Q: What does ML-HSE give for CuAl2O4 in Cmcm?
A: The estimated band-gap energy is 3.38 eV.

Task: estimate the ML-HSE result for BaGeP in P21/m.
Answer: estimated band-gap energy 0.00 eV

Task: estimate the ML-HSE result for Fe2CoAg4Mn in P4mm.
Answer: estimated band-gap energy 0.00 eV

Q: What does ML-DD-r2SCANH with spin-orbit coupling give for La2Ti3O9 in C2/m?
A: The estimated band-gap energy is 3.92 eV.

Task: estimate the ML-HSE result for NaLaNiWO6 in P1.
Answer: estimated band-gap energy 4.43 eV

Q: What does ML-HSE give for Tb3Sb5O12 in I-43m (remark: 4f levels left out)?
A: The estimated band-gap energy is 4.29 eV.

Q: What does ML-HSE give for RbSrNbS4 in Pm?
A: The estimated band-gap energy is 2.91 eV.

Task: estimate the ML-HSE result for Sc2Pt2BiAl in P-4m2.
Answer: estimated band-gap energy 0.14 eV

Task: estimate the ML-GW (G₀W₀@r2SCAN) result for Ba2ZrMoO6 in Cm.
Answer: estimated band-gap energy 0.98 eV

Task: estimate the ML model of an optimally tuned hybrid with spin-orbit coupling result for KY6Te3AsO8 in C2/m.
Answer: estimated band-gap energy 1.95 eV

Q: What does ML-HSE give for Ca3Y4Sb2SeO14 in R32?
A: The estimated band-gap energy is 3.34 eV.

Q: What does ML-HSE give for InSnO2F in P4mm?
A: The estimated band-gap energy is 2.55 eV.